Calculated results with some random noise added

## MgO (space group Fm-3m), Be on the Mg site paired with a Mg vacancy, q = -2, rock-salt
approximate r2SCAN results
rate-limiting migration barrier (in all three dimensions): 1.94 eV

## monoclinic HfO2, S_O with a neighbouring V_O with charge 0
approximate HSE06 results
rate-limiting migration barrier (within the (1 0 0) plane): 3.05 eV

## ZnSe (space group F-43m), K_i^+1, zinc-blende
approximate r2SCAN results
activation energy for migration (in all three dimensions): 0.72 eV